compound  space group  case  functional  remark  result
Sb3Al on amorphous Al2O3  -  -  ML-r2SCAN  a learned potential made the glass; this method failed a lab check  effective work function 4.20 eV
Al₃Hf in contact with amorphous zirconia  -  -  ML-r2SCAN  a learned potential made the glass; this method failed a lab check  effective work function 3.68 eV
orthorhombic Zr₃Cu₅  Cmce  (001) surface  ML-r2SCAN  -  work function 4.30 eV
monoclinic La₃ScSi₆Pd₂  P2/m  -  ML-r2SCAN  -  estimated band gap 0.00 eV